NiS (02-21)/CuAl (001)
functional: ML-r²SCAN+rVV10
remark: this method failed a lab check
work of separation: 2.25 J/m²

melt-quenched amorphous 50HfO2–38ZrO2–12SiO2 (mol%)
functional: ML-r²SCAN+rVV10
remark: a learned potential made the glass
Young's modulus: 134 GPa

SbZn on amorphous HfSiO4
functional: ML-r²SCAN
remark: a learned potential made the glass; this method failed a lab check
effective work function: 4.38 eV

KNbO3/CaZr0.25Ti0.75O3 on BiGaSe3(001)
functional: an ML model of a dielectric-dependent hybrid+SOC
remark: this method failed a lab check
hole barrier from the first layer into the second: 0.18 eV

CaGeZrO5 in C2/c, (011) surface, from the bulk band edges
functional: ML-HSE
ionization energy: 8.01 eV

tetragonal In3AgAs2S2 in P-4m2, tetragonal
functional: ML-HSE06 with spin-orbit coupling where it matters, averaged at 300 K, over all directions
mean hole mass in HSE06: 0.59 mₑ

In (101)/monoclinic HfZrO4 (001) [ferroelectric hafnia (100)]
functional: ML-r²SCAN+rVV10
remark: this method failed a lab check
work of separation: 0.53 J/m²

K6ScFe4BiO12 in P3m1
functional: ML-r²SCAN0
static permittivity: 11.3

Y2Au3Pd2 in C2/m
functional: ML-r²SCAN
shear modulus: 37.3 GPa

tetragonal Cu2Mg6Ca in P4/mmm, tetragonal
functional: ML-r²SCAN
energy of formation: -0.05 eV/atom

monoclinic Al3O4Br in P2/c, monoclinic
functional: ML-r²SCAN
energy of formation: -2.96 eV/atom

LaTe4Ge12 in Im-3, Ge migration by the interstitial mechanism, path: the easiest
functional: ML-r²SCAN on a learned potential's paths
migration barrier: 0.38 eV